Learned estimates of DFT results for possibly hypothetical materials (not first-principles results).

ML-r²SCAN gives IrPt$_{2}$Sn$_{4}$ (space group R$\bar{3}$m, rhombohedral) a lowest plasmon of 15.5 eV.
ML-r²SCAN gives Pt$_{3}$As$_{2}$ (space group C2/c, monoclinic) a lowest plasmon of 18.3 eV.
ML-r²SCAN gives Mg3NiPd2Au3 (space group P3m1) a lowest plasmon of 11.3 eV.
ML-r²SCAN predicts that Ta$_{14}$VTi (space group Cmmm, orthorhombic) has a lowest plasmon of 21.5 eV.
ML-r²SCAN gives La$_{4}$Sb$_{8}$IrPt$_{4}$Rh$_{3}$ (space group P4/nmm, tetragonal) a lowest plasmon of 14.5 eV.
ML-r²SCAN predicts that Pd$_{2}$NbGa (space group P4/mmm, tetragonal) has a lowest plasmon of 14.1 eV.
ML-r²SCAN predicts that TiIrSi$_{3}$ (space group I4mm, tetragonal) has a lowest plasmon of 20.6 eV.
ML-r²SCAN gives MgMo3As4 (space group Pm) a lowest plasmon of 21.0 eV.
ML-r²SCAN predicts that Ca9La11In2Ge8 (space group Cmcm) has a lowest plasmon of 11.8 eV.
ML-r²SCAN predicts that TiHfZn (space group Cmcm, orthorhombic) has a lowest plasmon of 16.0 eV.
ML-r²SCAN predicts that LaYAg$_{2}$ (space group P4/mmm, tetragonal) has a lowest plasmon of 10.9 eV.
ML-r2SCAN+rVV10 gives Sr$_{2}$Sc$_{3}$P$_{4}$ (space group I4/mmm, tetragonal) a lowest plasmon of 14.3 eV.
ML-r²SCAN predicts that Mn$_{2}$SbTe$_{3}$ (space group P4/mmm, tetragonal) has a lowest plasmon of 16.5 eV.
ML-r²SCAN gives Sc3Os6Zn2 (space group Im-3m) a lowest plasmon of 15.3 eV.
ML-r²SCAN predicts that YbZnP$_{2}$ (space group Cmcm, orthorhombic) has a lowest plasmon of 17.1 eV.
ML-r²SCAN gives CaIn3Ni3Ag3Rh3 (space group Cmcm) a lowest plasmon of 10.8 eV.